1. RhPtSn<sub>4</sub> (P4/mmm, tetragonal): ML-DFT (r2SCAN) modulus of rigidity (G) 33.8 GPa